Rough figures, taken from calculations and perturbed at random

With approximate HSE06, we obtain for Ga on In's site next to Ga on In's site in bixbyite In2O3 in Ia-3 a binding energy, neutral complex from neutral partners of 0.11 eV.
With approximate HSE06, we obtain for S on N's site next to Si on Al's site in wurtzite AlN in P63mc a binding energy at E_F = the conduction band's bottom of 1.9 eV.
Calculations on a nearest-neighbor pair of calcium replacing a lanthanum atom and a Ca_La substitution in rhombohedral LaAlO3 in R-3c with approximate HSE06 yield a reaction energy gain for Ca_La(-1) + Ca_La(0) → Ca_La–Ca_La(-1) of -0.01 eV.
With approximate HSE06, we obtain for a nearest-neighbor pair of substitutional S on the N sublattice and C replacing a Ga atom in wurtzite GaN (remark: the host may rearrange around C_Ga–S_N(0)) a complex binding energy with E_F at the conduction band's bottom of 0.91 eV.
Calculations on the Be_Ga-V_O complex in β-Ga2O3 in C2/m with approximate HSE06 yield a binding energy when E_F lies at mid-gap of 2.17 eV.
With approximate HSE06, we obtain for a nearest-neighbor pair of a copper interstitial and a Ca_Hf substitution in m-HfO2 a pair binding energy at total charge -3 of 0.55 eV.
Calculations on a nearest-neighbor pair of interstitial hydrogen and a Hf_Y substitution in cubic Y2O3 with approximate HSE06 yield a binding energy (positive if they attract) (Hf_Y(+1) + H_i(+1) → Hf_Y–H_i(+2)) of -0.16 eV.
With approximate HSE06, we obtain for F on O's site next to Zr on Al's site in α-Al2O3 an energy released by the reaction F_O(+1) + Zr_Al(-1) → F_O–Zr_Al(0) of 0.73 eV.
Calculations on a nearest-neighbor pair of boron in place of one nitrogen atom and aluminum substituting for boron in bulk hexagonal BN with approximate HSE06 yield a binding energy (positive if they attract) (Al_B(0) + B_N(-1) → Al_B–B_N(-1)) of 1.02 eV.
Calculations on a nearest-neighbor pair of an O_i interstitial and substitutional indium on the silicon sublattice in diamond cubic Si in Fd-3m with approximate HSE06 yield a charge-neutral pair binding energy of 0.13 eV.
With approximate HSE06, we obtain for interstitial hydrogen beside aluminum in place of one zirconium atom in HfZrO4 in Pc (an ordered alloy) a binding energy (positive if they attract) (Al_Zr(-1) + H_i(-1) → Al_Zr–H_i(-2)) of -0.03 eV.
With approximate HSE06, we obtain for the first-neighbour pair formed by Mg substituting for Ga and a single As vacancy in ZB GaAs (remark: v_As can rearrange into a lower defect) a binding energy of the -1 complex of 0.82 eV.